Rough figures, taken from calculations and perturbed at random.

Q: What is the approximate PBE0 (0/+) thermodynamic transition level above the valence band edge for a pair made of a Ga dopant on a Si site and Na at an interstitial site in α-quartz silicon dioxide? A: about 0.54 eV.
Checked the approximate HSE06 pair binding energy for (Si_Ga-Sn_Ga)[2+] formed from Si_Ga[+] + Sn_Ga[+] (positive if bound) for Si on Ga's site next to Sn on Ga's site in zinc-blende GaAs (F-43m) and got -0.49 eV.
Approximate HSE06 (VASP, unrelaxed, k points: 2, spin orbit: False) predicts the electron injection barrier shift for antimony replacing silicon at site 2 (surrounded by 1 Ti and 4 Si) in atomic plane 2 of sample 7 of an amorphous Ti₀.₅₀Si₀.₅₀ contact on silicon to be -0.24 eV.
For nickel containing dissolved sodium at 700 kelvin, the strongest segregation energy at the approximate r2SCAN level of theory is about -0.90 eV.
Approximate HSE06 impurity energy at the interface relative to the Si interior for N in place of Ge or Si at the interface of Si0.75Ge0.25 on Si(001) (1.69×10¹⁴ per cm²) (remark: another sort of site lies lower; the alloy is an ordered stand-in; a nearly equal site gives another shift): about -0.17 eV.
The approximate r2SCAN+rVV10 with HSE06 band edges functional places the Φ_Bn for hafnium (0001) deposited on tetragonal zirconia-type hafnium oxide (101) at 1.8 eV.
The approximate r2SCAN (VASP, unrelaxed) electron injection barrier shift for Ga for Si in the film (site 5, with 5 Ti and 3 Si as neighbours) at a contact of amorphous Ti0.50Si0.50 on Si, sample 1 is 0.01 eV.
Our approximate r2SCAN estimate of the change in the band discontinuities ΔE_v and ΔE_c (In₀.₅Al₀.₅As minus In₀.₅Ga₀.₅As) for the O-on-As substitutional defect at the interface of In₀.₅Al₀.₅As on (001)-oriented In₀.₅Ga₀.₅As (1.44×10¹⁴ cm⁻²) is 0.03 eV.
When the C-on-As substitutional defect at the interface of Al₀.₂₅Ga₀.₇₅As on (001)-oriented GaAs (1.56×10¹⁴ cm⁻²) is treated with approximate HSE06, the segregation energy from bulk GaAs is -0.19 eV.
The activation energy for diffusion (E_a) for In migration by the vacancy mechanism in Ru (P63/mmc, hcp, on Ru's site, paired with a vacancy of Ru), according to approximate r2SCAN, is 4.25 eV.
Note that the approximate r2SCAN acceptor ionization energy (−/0) for a pair made of a B dopant on a Si site and a B dopant on a Si site in 4H-silicon carbide (P6₃mc) is about 0.58 eV.
The approximate r2SCAN functional places the E_m (3D) for B hopping between interstitial positions in cubic iridium (Fm-3m, fcc) at 2.2 eV.
System: a pair made of a substitutional Se impurity and a substitutional Zn impurity in diamond cubic silicon; functional: approximate r2SCAN; pair binding energy for (Se_Si-Zn_Si)[0] formed from Se_Si[+] + Zn_Si[−] (positive if bound): 2.23 eV.
Applied to a pair made of a Si dopant on a Hf site and a Si dopant on a Hf site in monoclinic hafnia (P2₁/c) (remark: some electrons of Si_Hf–Si_Hf(-4) may be the host's own; Si_Hf–Si_Hf(-4) may not be converged; some electrons of Si_Hf(-2) may be the host's own), approximate HSE06 gives the pair binding energy for E_F at the CBM (positive if bound) as about -0.6 eV.
For the pair binding energy for (F_C-Sc_Si)[0] formed from F_C[+] + Sc_Si[−] (positive if bound) of a pair made of a F dopant on a C site and a Sc dopant on a Si site in 4H-silicon carbide, approximate r2SCAN yields 1.5 eV.
The (0/+) thermodynamic transition level above the valence band edge for Ti on Hf's site in HfO2 (Pca21), according to approximate HSE06, is 0.91 eV.
If you need the pair binding energy for neutral pair from neutral constituents (positive if bound) for a pair made of an Al dopant on an In site and a Ga dopant on an In site in bixbyite indium(III) oxide (Ia-3), approximate HSE06 gives 0.09 eV.
The impurity energy difference (In₀.₅Ga₀.₅As bulk minus InP bulk) obtained with approximate r2SCAN for beryllium sitting on gallium or indium sites where the In₀.₅Ga₀.₅As layer meets the underlying InP(001) (1.43×10¹⁴ cm⁻²) is about -0.38 eV.
